Formula, Symmetry, System, Theory, Remark, Result
SrHfN₂, P4/nmm, -, ML-HSEsol, without LO-TO splitting, highest zone-center phonon frequency 782 cm⁻¹
Mo₂B/InGaP₂(001) contact, -, -, ML-r2SCAN with HSE06 band edges, this method failed a lab check, electron barrier 0.77 eV
ZrSc₅FeC₈, Immm, (001)-oriented surface, ML-RPBE, -, adsorption energy of N by RPBE -0.62 eV
Rb4Ti2Sn2BiSbPb9, P2, -, ML-DFT-r2SCAN, -, mean electron effective mass 0.68 electron masses